ML estimates for known or invented materials (not simulated directly):

| Compound | Symmetry | System | Functional | Remark | Ionisation energy [eV] |
|---|---|---|---|---|---|
| orthorhombic BeTm2O4(011) slab | Pnma, orthorhombic | from the bulk band edges | ML-r2SCAN meta-GGA | 4f levels left out | 6.1 |
| elpasolite GaNaRb2F6(111) slab | - | from the bulk band edges | ML-HSE06 hybrid DFT | - | 7.7 |
| monoclinic palladium diphosphide(10-1) slab | P21/c, monoclinic | from the bulk band edges | ML-r2SCAN meta-GGA | - | 5.4 |
| Sr4ZnO5 | C2/m | (201) surface, from the bulk band edges | ML-r2SCAN meta-GGA | - | 3.9 |
| triclinic Ga2Li2AtH4Br11(01-1) slab | P-1, triclinic | from the bulk band edges | ML-HSE06 hybrid DFT | - | 7.2 |
| tetragonal hafnium titanate(114) slab | I-4m2, tetragonal | from the bulk band edges | ML-r2SCAN meta-GGA | - | 7.1 |
| BaSeF | C2/m | (11-2) surface, from the bulk band edges | ML-r²SCAN+rVV10 | - | 4.4 |
| monoclinic KSbO2(010) slab | C2/c, monoclinic | from the bulk band edges | ML-HSE06 hybrid DFT | - | 4.3 |
| trigonal SnCs2As2Se6(10-11) slab | P-3, trigonal | from the bulk band edges | ML-r²SCAN+rVV10 | - | 5.1 |
| C16H6CoN10 | P21/c | (010) surface, from the bulk band edges | ML-HSE06 hybrid DFT | - | 7.1 |
| trigonal Mo2VBaO8(0001) slab | P-3m1, trigonal | from the bulk band edges | ML-r²SCAN+U | - | 3.0 |
| orthorhombic Zn4SeS3O16(021) slab | Cmce, orthorhombic | from the bulk band edges | ML-HSE06 hybrid DFT | - | 9.0 |
| Li3BeAlSn2O8 | P21212 | (100) surface, from the bulk band edges | ML-HSE06 hybrid DFT | - | 7.5 |
| monoclinic Zr2Tl3LiS6(100) slab | C2/m, monoclinic | from the bulk band edges | ML-r²SCAN+rVV10 | - | 4.4 |
| cadmium silicon phosphide chalcopyrite(001) slab | - | from the bulk band edges | ML-r2SCAN meta-GGA | - | 5.9 |
| Ag3HgNbO4 | P-1 | (110) surface, from the bulk band edges | ML-r2SCAN meta-GGA | - | 5.5 |